Vacancy-mediated barium self-diffusion in Ba5Nb4O15 in P-3c1, no. 165 (ion charge: 2, path: the easiest) was studied in ML-HSE06 on a learned potential's paths, where its migration barrier E_m equals 0.8 eV.

Diffusion of interstitial zinc in Ba7Sr7Ca3Zn15Ag3 in Pm, no. 6 (path: the easiest) was studied in ML-r²SCAN on a learned potential's paths, where its migration barrier E_m equals 0.4 eV.

Diffusion of interstitial platinum in PdPt in P4/mmm, no. 123 (path: the easiest) was studied in ML-r²SCAN on a learned potential's paths, where its migration barrier E_m equals 0.6 eV.

Mg migration by the interstitial mechanism in Mg2Ti4Co6Pt in P-31m (path: the easiest) was studied in ML-r²SCAN on a learned potential's paths, where its migration barrier E_m equals 0.4 eV.

Within ML-r²SCAN on a learned potential's paths, vacancy-mediated rhenium self-diffusion in Re5B3 in I4/mcm, no. 140 (path: the easiest) is found to have a migration barrier E_m of 3.0 eV.

Within ML-HSE06 on a learned potential's paths, vacancy-mediated copper self-diffusion in Ga3Cu10B6O23 in R32, no. 155 (ion charge: 2, path: the easiest) is found to have a migration barrier E_m of 1.2 eV.

Vacancy-mediated bromine self-diffusion in Tl2PdBr4 in P4/mmm, no. 123 (ion charge: -1, path: the easiest) was studied in ML-r²SCAN+rVV10 on a learned potential's paths, where its migration barrier E_m equals 0.5 eV.

Diffusion of interstitial gallium in Ga8SbAs7 in F-43m, no. 216 (ion charge: 3, path: the easiest) was studied in ML-r²SCAN on a learned potential's paths, where its migration barrier E_m equals 0.8 eV.

Within ML-r²SCAN on a learned potential's paths, Fe migration by the interstitial mechanism in Y3Fe5O12 in Ia-3d (charge: 2, path: the easiest) is found to have a migration barrier E_m of 1.3 eV.

Diffusion of interstitial tellurium in La2Te3 in R-3m, no. 166 (path: the easiest) was studied in ML-HSE06 on a learned potential's paths, where its migration barrier E_m equals 0.6 eV.

Diffusion of interstitial magnesium in CaMgZr2N4 in R-3m, no. 166 (ion charge: 2, path: the easiest) was studied in ML-r²SCAN on a learned potential's paths, where its migration barrier E_m equals 1.1 eV.

Diffusion of interstitial silver in Ag2CdGeSe2Mg2 in C2, no. 5 (ion charge: 1, path: the easiest) was studied in ML-r²SCAN on a learned potential's paths, where its migration barrier E_m equals 0.1 eV.

Within ML-r²SCAN on a learned potential's paths, vacancy-mediated chlorine self-diffusion in Sr5(SbO4)3Cl in P6_3/m, no. 176 (ion charge: -1, path: the easiest) is found to have a migration barrier E_m of 0.9 eV.

Vacancy-mediated tellurium self-diffusion in CsHg2AlTe4 in P3_121, no. 152 (ion charge: -2, path: the easiest) was studied in ML-r²SCAN on a learned potential's paths, where its migration barrier E_m equals 0.8 eV.

Within ML-r²SCAN on a learned potential's paths, diffusion of interstitial aluminum in Al in I4/mmm, no. 139 (path: the easiest) is found to have a migration barrier E_m of 0.1 eV.

Vacancy-mediated tellurium self-diffusion in GeBi4Te7 in P-3m1, no. 164 (ion charge: -2, path: the easiest) was studied in ML-HSE06 on a learned potential's paths, where its migration barrier E_m equals 1.3 eV.